Estimates for ideal, clean interfaces

Fm-3m InTe(100) on Pm-3n Nb3Sn(110) by estimated r2SCAN+rVV10 => work per unit area to separate the interface into two free surfaces 2.65 J m-2
P21/c LaVO4(010) on I4/mcm TlInTe2(110) by estimated r2SCAN+rVV10 => work per unit area to separate the interface into two free surfaces 0.72 J m-2
P4/mmm FePd(001) on P-43m Cu3NbSe4(100) by estimated r2SCAN+rVV10 (remark: this method failed a lab check: work of separation) => work per unit area to separate the interface into two free surfaces 2.09 J m-2
Ba2ZnN2(001) (I4/mmm)/dicalcium silicide (100) (Pnma) interface by estimated r2SCAN+rVV10 => work per unit area to separate the interface into two free surfaces 1.23 J m-2
NbRu(111) (P4/mmm)/potassium aurate (010) (Pmmm) interface by estimated r2SCAN+rVV10 (remark: this method failed a lab check: work of separation) => work per unit area to separate the interface into two free surfaces 1.27 J m-2
BaHfN2(001) (P4/nmm)/lanthanum fluorosulfide (101) (P4/nmm) interface by estimated r2SCAN+rVV10 => work per unit area to separate the interface into two free surfaces 0.73 J m-2
cobalt aluminide (110)/barium tungstate (001) interface by estimated r2SCAN+rVV10 (remark: this method failed a lab check: a work of adhesion's change between two substrates) => reversible work per unit area to separate the interface into two free surfaces 0.54 J m-2
Pm-3n Mo3Ga(111) on Pnnm Zr2Se(010) by estimated r2SCAN+rVV10 => work per unit area to separate the interface into two free surfaces 3.81 J m-2
Fm-3m Al(100) on Fm-3m Cs2PbCl6(100) by estimated r2SCAN+rVV10 (remark: this method failed a lab check: work of separation) => work per unit area to separate the interface into two free surfaces 0.29 J m-2
Nb3Te4(10-10) (P63/m)/zinc selenide (100) (F-43m) interface by estimated r2SCAN+rVV10 (remark: this method failed a lab check: work of separation) => work per unit area to separate the interface into two free surfaces 0.77 J m-2
Ti2AlN(0001) (P63/mmc)/NbRh3(110) (Pm-3m) interface by estimated r2SCAN+rVV10 => work per unit area to separate the interface into two free surfaces 5.33 J m-2
Fm-3m TaC(100) on Fm-3m TiC(100) by estimated r2SCAN+rVV10 => work per unit area to separate the interface into two free surfaces 4.31 J m-2